Within ML-r²SCAN, the (011) surface of Ba3V2H2O5 [Immm] (from the bulk band edges) is found to have a VBM depth below vacuum of 2.04 eV.

A (001)-oriented surface of BaSn₂F₆ [P1̄] (from the bulk band edges) was studied in ML-r²SCAN+rVV10, where its VBM depth below vacuum equals 5.90 eV.

A (010)-oriented surface of H₁₉C₁₄I₂N₃ [Cm] (from the bulk band edges) was studied in ML-HSE, where its VBM depth below vacuum equals 5.71 eV.

Within ML-HSE, a (122̄)-oriented surface of thulium monosilicate (Tm₂SiO₅) [P1̄] (from the bulk band edges) (remark: 4f levels left out) is found to have a VBM depth below vacuum of 7.92 eV.

A (101̄)-oriented surface of PdSiS₃ [C2/m] (from the bulk band edges) was studied in ML-HSE, where its VBM depth below vacuum equals 6.66 eV.

Within ML-HSE, a (101̄0)-oriented surface of NaEuGeO₄ [P6₃mc] (from the bulk band edges) is found to have a VBM depth below vacuum of 6.43 eV.

A (001)-oriented surface of Ba₄Cu₂O₇ [P2₁/c] (from the bulk band edges) was studied in ML-r²SCAN, where its VBM depth below vacuum equals 4.09 eV.

Within ML-HSE, a (111̄)-oriented surface of TiVO₄ [P2/c] (from the bulk band edges) is found to have a VBM depth below vacuum of 7.33 eV.

Within ML-r²SCAN, the (102) surface of KSr4Si4N8F [P4nc] (from the bulk band edges) is found to have a VBM depth below vacuum of 3.32 eV.

A (110)-oriented surface of NaH₂PO₄·H₂O [Pna2₁] (from the bulk band edges) was studied in ML-r²SCAN, where its VBM depth below vacuum equals 7.22 eV.

A (111)-oriented surface of Ti₂Ni₂AlSb [I4̄2d] (from the bulk band edges) was studied in ML-HSE, where its VBM depth below vacuum equals 4.50 eV.

Within ML-r²SCAN, a (011̄2)-oriented surface of Ba₂AmTaO₆ [R3̄] (from the bulk band edges) is found to have a VBM depth below vacuum of 2.65 eV.